Surrogate-model predictions

Within estimated r²SCAN+rVV10, a PrMg₂(100)/ZnGa₂Te₄(100) stack (remark: this method failed a lab check: work of separation) is found to have a work of separation (WoS) of 1.86 J m⁻².
a HoTe(100)/FePt(100) stack was studied in estimated r²SCAN+rVV10, where its work of separation (WoS) equals 2.48 J m⁻².
Within estimated r²SCAN+rVV10, P63/mmc Os(10-10) on Fm-3m HfB12(100) is found to have a work of separation (WoS) of 5.01 J m⁻².
a NiGe(101)/CuSe₂(010) stack was studied in estimated r²SCAN+rVV10, where its work of separation (WoS) equals 1.5 J m⁻².
a BaSnO₃(110)/HfS₃(001) stack was studied in estimated r²SCAN+rVV10, where its work of separation (WoS) equals 0.33 J m⁻².
Within estimated r²SCAN+rVV10, the MoSi₂(001)/Mo(110) interface (remark: this method has passed no lab check, and failed one on pairs that react) is found to have an interfacial cleavage energy of 4.68 J m⁻².
Ce(111) on IrSi(011) (MnP structure) was studied in estimated r²SCAN+rVV10 (remark: this method has passed no lab check, and failed one on pairs that react), where its interfacial cleavage energy equals 3.7 J m⁻².
Within estimated r²SCAN+rVV10, a PdSi(011)/monoclinic Al₂O₃(100) stack (remark: this method failed a lab check: work of separation) is found to have a work of separation (WoS) of 0.41 J m⁻².